These calculated values have been blurred a little, so none is exact.

Based on approximate PBE0, the transition level above valence band (+2/0) for a substitutional Al impurity at the Si site next to a substitutional C impurity at the N site in Si$_{2}$N$_{2}$O (#36) (remark: the host may rearrange around Al_Si–C_N(+2)) is estimated at 1.38 eV.
Note that the approximate DFT-HSE06 transition level above valence band (+4/+3) for Al on Si's site next to N on O's site in HfSiO4 (I41/amd) (remark: Al_Si–N_O(+4) has rearranged away from the named sites) is about 1.22 eV.
For the In$_{0.5}$Al$_{0.5}$As/In$_{0.5}$Ga$_{0.5}$As(001) heterojunction with an interfacial C_As defect (1.44×10¹⁴ cm⁻²), the approximate DFT-HSE06 energy relative to the main interface site (in place of As, in the first atomic layer of In0.5Ga0.5As) is 0.15 eV.
For reference, the approximate DFT-HSE06 binding energy (positive if they attract) (between neutral defects) for a substitutional B impurity at the Si site next to a N-site vacancy in beta-Si$_{3}$N$_{4}$ (#176) is about 4.58 eV.
Result for the second variant of the Σ7(123) boundary in cobalt with phosphorus occupying interstice 1 and boron occupying interstices 2 and 3, approximate DFT-r2SCAN level, segregation energy per defect: about -1.56 eV.
Our approximate DFT-HSE06 estimate of the binding energy (positive if they attract) (between neutral defects) for a substitutional P impurity at the Si site next to a substitutional Sb impurity at the Si site in zinc-blende SiGe (ordered mixed crystal) (remark: P_Si(+1) can rearrange into a lower defect) is 0.16 eV.
In approximate DFT-r2SCAN, the transition level above valence band (-3/-4) associated with Be on Si's site next to Be on Si's site in 4H-SiC (P63mc) (remark: Be_Si–Be_Si(-4) may not be converged; Be_Si–Be_Si can rearrange into a lower defect) is 1.97 eV.
Property: segregation energy (from the interior of Si); system: Sn replacing Ge or Si at the interface between Si$_{0.5}$Ge$_{0.5}$ and the Si(111) substrate (1.95×10¹⁴ cm⁻²) (remark: the alloy is an ordered stand-in); approximate DFT-r2SCAN value: -0.05 eV.
Method: approximate DFT-HSE06; property: metastable transition level below conduction band (0/-1); structure: a substitutional C impurity at the O site next to a substitutional Cl impurity at the O site in β-Ga$_{2}$O$_{3}$; value: about 1.05 eV.
For a system consisting of the Si-site Sb impurity in the amorphous overlayer of Ti$_{0.50}$(Si,Ge)0.50/Si$_{0.5}$Ge$_{0.5}$ contact sample #3 (site #4, neighbors Ti ×5, Ge ×1, Si ×1), the approximate HSE06+SOC segregation energy from the bulk is about -0.95 eV.
When Ga replacing Ge or Si at the interface between Si$_{0.5}$Ge$_{0.5}$ and the Si(111) substrate (1.95×10¹⁴ cm⁻²) (remark: the alloy is an ordered stand-in) is treated with approximate DFT-r2SCAN, the energy relative to the main interface site (in place of Ge, in the second atomic layer of Si0.5Ge0.5) is 0.0 eV.
As for the NbO$_{2}$(100) (I4$_{1}$/a)/MgF$_{2}$(100) (P4$_{2}$/mnm) interface, the conduction offset (film less substrate) with approximate r²SCAN+rVV10 with HSE06 band edges comes out at about -1.83 eV.
